Estimated by a model fitted to DFT

When Ir(001) on PtCoO2(11−20) (delafossite structure) is calculated with surrogate r2SCAN+rVV10 (remark: this method has passed no lab check, and failed one on pairs that react), the work of separation is 3.06 J/m^2.
When tetragonal dizirconium silicide (101) on bcc sodium(100) is calculated with surrogate r2SCAN+rVV10, the work of separation is 1.06 J/m^2.
We ran surrogate r2SCAN+rVV10 on orthorhombic nickel monosilicide (001) on C40 tantalum digermanide (10-10) and found that its work of separation is 3.37 J/m^2.
When CsCl-type PrHg(111) on tetragonal silver orthosilicate (110) is calculated with surrogate r2SCAN+rVV10 (remark: this method failed a lab check: work of separation), the work of separation is 2.8 J/m^2.
We ran surrogate r2SCAN+rVV10 on body-centered tetragonal indium(001) on orthorhombic CaAg(111) and found that its work of separation is 1.47 J/m^2.
When pyrite-type copper disulfide (110) on fcc aluminum(100) is calculated with surrogate r2SCAN+rVV10, the work of separation is 2.14 J/m^2.
We ran surrogate r2SCAN+rVV10 on Pm-3m ErMg(100) on Fm-3m CaSe(100) (remark: this method failed a lab check: work of separation) and found that its work of separation is 0.96 J/m^2.
When Re(0001) on SnO2-ended BaSnO3(001) (cubic perovskite structure) is calculated with surrogate r2SCAN+rVV10 (remark: this method failed a lab check: a work of adhesion's change between two substrates), the work of separation is 2.29 J/m^2.
When monoclinic zirconium trisulfide (001) on tetragonal InGaSb2(112) [zincblende (110)] is calculated with surrogate r2SCAN+rVV10, the work of separation is 0.21 J/m^2.
When orthorhombic Ti3B4(001) on MAX-phase Ti2AlN(10-10) is calculated with surrogate r2SCAN+rVV10, the work of separation is 2.63 J/m^2.
We ran surrogate r2SCAN+rVV10 on orthorhombic barium metasilicate (001) on monoclinic Ag2ZnSiO4(010) and found that its work of separation is 1.13 J/m^2.
We ran surrogate r2SCAN+rVV10 on Pm-3n Mo3Ge(100) on Pm-3m Ni3Ge(100) and found that its work of separation is 5.23 J/m^2.
When MAX-phase Ti2AlN(0001) on fluorite calcium fluoride (111) is calculated with surrogate r2SCAN+rVV10 (remark: this method failed a lab check: work of separation), the work of separation is 0.76 J/m^2.
When hexagonal technetium(10-11) on L12 CuAu3(111) is calculated with surrogate r2SCAN+rVV10, the work of separation is 3.98 J/m^2.
When β′-NbRu(101) on fcc silver(111) is calculated with surrogate r2SCAN+rVV10, the work of separation is 2.88 J/m^2.
When hexagonal manganese antimonide (10-11) on hexagonal nickel nitride (0001) is calculated with surrogate r2SCAN+rVV10, the work of separation is 3.01 J/m^2.